At the ML-r2SCAN with HSE06 band edges level, F on O's site in La2O3 (Ia-3) (in the growth that favours it most) (remark: further charges may be stable) shows a defect formation enthalpy with the Fermi energy at midgap of -1.5 eV.

At the ML-DFT (r2SCAN) level, BaSrCd4 (C2) shows an electron-phonon resistivity at 300 K of 61 micro-ohm cm.

According to ML-r2SCAN+rVV10, the (131) face of orthorhombic intermetallic CaIn2 (Cmmm) has an electron work function of 3.6 eV.

According to ML-r2SCAN+rVV10 with HSE06 band edges, Zr_Sb in rhombohedral GaAlSb2 (gallium aluminum antimonide) (R3m) (remark: further charges may be stable) has a (−/0) level relative to the valence band maximum of 0.2 eV.

At the ML-r2SCAN+rVV10 level, PtTe2 monolayer/Pd(111) shows a work of adhesion W_adh for rigid separation of 1.9 J/m2.

At the ML-r2SCAN+rVV10 level, Mo38Si62 glass (ρ = 2.199 g/cm³) (remark: a learned potential made the glass) shows an elastic modulus of 165 GPa.

At the ML-r2SCAN+rVV10 level, a TmAu(110)/Er(0001) junction (remark: this method failed a lab check) shows an interface separation energy of 2.4 J/m2.

According to ML-r2SCAN+U, trigonal Be15Cr2O18 (beryllium chromium oxide) (P-31m) (T/K = 300) has an isotopically pure κ_ph of 73 W m-1 K-1.

According to ML-hybrid DFT (HSE06), tetragonal AcYNi2O5 (actinium yttrium nickel oxide) (P4/mmm) has a predicted E_gap of 2.6 eV.

According to an ML model of a dielectric-dependent hybrid + SOC, the Pb0.5Ca0.5TiO3/LaAlO3 interface (substrate: SrTiO3(001)) (remark: this method failed a lab check) has a valence band lineup (Ca0.5Pb0.5TiO3 measured from LaAlO3) of 1.4 eV.

At the ML-DFT (r2SCAN) level, monoclinic Ge2O3F2 (C2/c) shows an ion-clamped dielectric constant of 3.3.

At the ML-r2SCAN+rVV10 level, Si16C26O10H48 glass (ρ = 2.504 g/cm³) (remark: a learned potential made the glass) shows a formation energy E_f of -0.4 eV per atom.

At the ML-DFT (r2SCAN) level, tetragonal intermetallic Sc4ZnAg2Sn (I4/m) shows a Drude plasma frequency of 3.0 eV.

At the ML-r2SCAN+rVV10 level, trigonal Cs3Te2S (P31m) shows an average electron effective mass of 0.5 m₀.

According to ML-DFT (r2SCAN), the (100) face of orthorhombic GeIrO4 (Pbcm) has an electron work function of 6.7 eV.

According to ML-r2SCAN+rVV10 with HSE06 band edges, ScAs(100)/CdF2(110) (remark: this method failed a lab check) has a φ_Bn of 0.1 eV.

At the ML-r2SCAN+rVV10 level, the (321) face of cubic Ge3Pt (Pm-3n) shows an electron work function of 4.6 eV.

According to an ML model of the study of adsorption in HSE06 (starting from r2SCAN's structures), the (0001) face of trigonal Mg3Sc2N4 (magnesium scandium nitride) (P-3m1) has an adsorption energy E_ads of OH calculated with the HSE06 hybrid functional of -0.7 eV.

At the ML-DFT (r2SCAN) level, monoclinic K3Ca2TaO6 (potassium calcium tantalum oxide) (C2/m) shows an effective mass (holes) of 4 m₀.

According to ML-r2SCAN with HSE06 band edges, Ta on As's site in ZnAs2 (P43212) (in the growth that favours it most) (remark: further charges may be stable) has a defect formation enthalpy with the Fermi energy at midgap of 4.3 eV.

According to ML-r2SCAN+rVV10, the (001) face of orthorhombic KCdBr3 (potassium cadmium bromide) (Pnma) (from the bulk band edges) has an ionization energy of 7.1 eV.

At the ML-r2SCAN+rVV10 with HSE06 band edges level, GaSe monolayer/HfSiS (remark: this method failed a lab check) shows a φ_Bn of 1.4 eV.

According to ML-hybrid DFT (HSE06), As_Cr in triclinic Cr2S3 (chromium sulfide) (P-1) (remark: further charges may be stable) has a (0/+) level relative to the valence band maximum of 0.7 eV.

According to ML-DFT (r2SCAN), monoclinic MgV4O8 (magnesium vanadium oxide) (Cm) has an elastic shear modulus of 64 GPa.